## Ti13Fe [No. 12], neutral Fe-site vacancy, Fe-rich
ML-r²SCAN results
formation energy: 2.03 eV